According to ML-r²SCAN with HSE06's shift, amorphous Cr48La30Lu13Ba9 oxide (remark: a learned potential made the glass; this method failed a lab check) has a predicted E$_g$ (Tauc) of 3.94 eV.
According to ML-r²SCAN with HSE06's shift, amorphous Si56K22P17Na5 oxide (remark: a learned potential made the glass; this method failed a lab check) has a predicted E$_g$ (Tauc) of 6.67 eV.
According to ML-r²SCAN with HSE06's shift, amorphous (ZrO$_2$)$_{0.44}$(WO$_3$)$_{0.283}$(TiO$_2$)$_{0.23}$(Y$_2$O$_3$)$_{0.047}$ (remark: a learned potential made the glass; this method failed a lab check) has a predicted E$_g$ (Tauc) of 4.17 eV.
According to ML-r²SCAN with HSE06's shift, amorphous (HfO$_2$)$_{0.824}$(Al$_2$O$_3$)$_{0.159}$(La$_2$O$_3$)$_{0.018}$ (remark: a learned potential made the glass; this method failed a lab check) has a predicted E$_g$ (Tauc) of 5.62 eV.
According to ML-r²SCAN with HSE06's shift, amorphous Ge$_{49}$Si$_{21}$S$_{30}$ (remark: a learned potential made the glass; this method failed a lab check) has a predicted E$_g$ (Tauc) of 0.87 eV.
According to ML-r²SCAN with HSE06's shift, amorphous Ti52Sr48 oxide (remark: a learned potential made the glass; this method failed a lab check) has a predicted E$_g$ (Tauc) of 4.63 eV.
According to ML-r²SCAN with HSE06's shift, amorphous (SiO$_2$)$_{0.817}$(Na$_2$O)$_{0.112}$(Lu$_2$O$_3$)$_{0.047}$(P$_2$O$_5$)$_{0.024}$ (remark: a learned potential made the glass; this method failed a lab check) has a predicted E$_g$ (Tauc) of 6.48 eV.
According to ML-r²SCAN with HSE06's shift, amorphous Nb$_{17}$Sb$_{23}$Te$_{60}$ (remark: a learned potential made the glass; this method failed a lab check) has a predicted E$_g$ (Tauc) of 0.87 eV.
According to ML-r²SCAN with HSE06's shift, amorphous (PbO)$_{0.859}$(B$_2$O$_3$)$_{0.087}$(TiO$_2$)$_{0.054}$ (remark: a learned potential made the glass; this method failed a lab check) has a predicted E$_g$ (Tauc) of 2.89 eV.
At the ML-r²SCAN with HSE06's shift level, amorphous (SiO$_2$)$_{0.693}$(Na$_2$O)$_{0.209}$(B$_2$O$_3$)$_{0.098}$ (remark: a learned potential made the glass; this method failed a lab check) shows a predicted E$_g$ (Tauc) of 6.14 eV.
At the ML-r²SCAN with HSE06's shift level, amorphous Si$_{0.67}$Y$_{0.33}$O$_{1.076}$N$_{0.506}$ (remark: a learned potential made the glass; this method failed a lab check) shows a predicted E$_g$ (Tauc) of 4.90 eV.
According to ML-r²SCAN with HSE06's shift, amorphous Bi$_{18}$Se$_{82}$ (remark: a learned potential made the glass; this method failed a lab check) has a predicted E$_g$ (Tauc) of 1.26 eV.
According to ML-r²SCAN with HSE06's shift, amorphous Ag$_{20}$Nb$_{16}$Se$_{64}$ (remark: a learned potential made the glass; this method failed a lab check) has a predicted E$_g$ (Tauc) of 1.12 eV.
At the ML-r²SCAN with HSE06's shift level, amorphous As$_{23}$Sb$_{44}$S$_{33}$ (remark: a learned potential made the glass; this method failed a lab check) shows a predicted E$_g$ (Tauc) of 0.77 eV.
At the ML-r²SCAN with HSE06's shift level, amorphous Sn65Zn19Ge16 oxide (remark: a learned potential made the glass; this method failed a lab check) shows a predicted E$_g$ (Tauc) of 2.35 eV.
According to ML-r²SCAN with HSE06's shift, amorphous (Al$_2$O$_3$)$_{0.22}$(SiO$_2$)$_{0.439}$(CaO)$_{0.341}$ (remark: a learned potential made the glass; this method failed a lab check) has a predicted E$_g$ (Tauc) of 6.23 eV.
According to ML-r²SCAN with HSE06's shift, amorphous Ge$_{10}$As$_{56}$Se$_{34}$ (remark: a learned potential made the glass; this method failed a lab check) has a predicted E$_g$ (Tauc) of 1.19 eV.
According to ML-r²SCAN with HSE06's shift, amorphous La$_{0.75}$Y$_{0.25}$O$_{0.719}$N$_{0.521}$ (remark: a learned potential made the glass; this method failed a lab check) has a predicted E$_g$ (Tauc) of 2.73 eV.
At the ML-r²SCAN with HSE06's shift level, amorphous Nb30Ag8Te46Se16 (remark: a learned potential made the glass; this method failed a lab check) shows a predicted E$_g$ (Tauc) of 1.20 eV.
According to ML-r²SCAN with HSE06's shift, amorphous (MgO)$_{0.51}$(TiO$_2$)$_{0.38}$(ZrO$_2$)$_{0.11}$ (remark: a learned potential made the glass; this method failed a lab check) has a predicted E$_g$ (Tauc) of 4.42 eV.
According to ML-r²SCAN with HSE06's shift, amorphous (ZrO$_2$)$_{0.87}$(SiO$_2$)$_{0.093}$(Ta$_2$O$_5$)$_{0.036}$ (remark: a learned potential made the glass; this method failed a lab check) has a predicted E$_g$ (Tauc) of 5.06 eV.
At the ML-r²SCAN with HSE06's shift level, amorphous Ge22As14S64 (remark: a learned potential made the glass; this method failed a lab check) shows a predicted E$_g$ (Tauc) of 2.36 eV.
According to ML-r²SCAN with HSE06's shift, amorphous (HfO$_2$)$_{0.702}$(SiO$_2$)$_{0.234}$(Nb$_2$O$_5$)$_{0.064}$ (remark: a learned potential made the glass; this method failed a lab check) has a predicted E$_g$ (Tauc) of 4.55 eV.
According to ML-r²SCAN with HSE06's shift, amorphous Ga63Ti37 oxide (remark: a learned potential made the glass; this method failed a lab check) has a predicted E$_g$ (Tauc) of 4.28 eV.
According to ML-r²SCAN with HSE06's shift, amorphous (TiO$_2$)$_{0.942}$(La$_2$O$_3$)$_{0.058}$ (remark: a learned potential made the glass; this method failed a lab check) has a predicted E$_g$ (Tauc) of 4.07 eV.
According to ML-r²SCAN with HSE06's shift, amorphous Ni42Al36Mg22 oxide (remark: a learned potential made the glass; this method failed a lab check) has a predicted E$_g$ (Tauc) of 4.28 eV.
At the ML-r²SCAN with HSE06's shift level, amorphous Ge$_{38}$Si$_7$Te$_{50}$Se$_5$ (remark: a learned potential made the glass; this method failed a lab check) shows a predicted E$_g$ (Tauc) of 0.53 eV.
At the ML-r²SCAN with HSE06's shift level, amorphous Si$_{0.56}$Al$_{0.44}$O$_{1.229}$N$_{0.367}$ (remark: a learned potential made the glass; this method failed a lab check) shows a predicted E$_g$ (Tauc) of 5.63 eV.
According to ML-r²SCAN with HSE06's shift, amorphous (Al$_2$O$_3$)$_{0.347}$(HfO$_2$)$_{0.387}$(Y$_2$O$_3$)$_{0.177}$(Ta$_2$O$_5$)$_{0.089}$ (remark: a learned potential made the glass; this method failed a lab check) has a predicted E$_g$ (Tauc) of 5.26 eV.
According to ML-r²SCAN with HSE06's shift, amorphous Si61Ga31Ba8 oxide (remark: a learned potential made the glass; this method failed a lab check) has a predicted E$_g$ (Tauc) of 5.17 eV.
At the ML-r²SCAN with HSE06's shift level, Al-B-Si-O glass (cation ratio Al:B:Si = 62:31:7) (remark: a learned potential made the glass; this method failed a lab check) shows a predicted E$_g$ (Tauc) of 6.34 eV.
According to ML-r²SCAN with HSE06's shift, amorphous Ge$_7$Si$_{12}$Te$_{81}$ (remark: a learned potential made the glass; this method failed a lab check) has a predicted E$_g$ (Tauc) of 0.70 eV.